TaN(100)/ML InSe; ML-r²SCAN+rVV10 with HSE06 band edges (remark: this method failed a lab check); Schottky barrier to the conduction band 0.59 eV
monolayer PtSe2 on In(101); ML-r²SCAN+rVV10 with HSE06 band edges (remark: this method failed a lab check); Schottky barrier to the conduction band 0.62 eV